{"formula": "hexagonal W4Si8O16F", "sg": "No. 194", "case": "(0001) surface plane", "xc": "an ML model of the study of adsorption in HSE06+D4 (starting from r2SCAN's structures)", "adsorption energy ΔE_H calculated with HSE06+D4 [eV]": -0.46}
{"formula": "monoclinic NbAl5Cu5Pt3", "sg": "No. 11", "xc": "ML-r2SCAN meta-GGA", "estimated bandgap energy [eV]": 0.00}
{"formula": "cubic NbWMn2", "sg": "No. 225", "xc": "ML-PBEsol with spin–orbit coupling", "electrical resistivity at 300 K [μΩ·cm]": 19.9}
{"formula": "Ta(110) on B-ended TaB2(0001) (aluminium diboride structure)", "xc": "ML-r2SCAN+rVV10", "remark": "this method failed a lab check", "ideal work of separation [J/m²]": 5.66}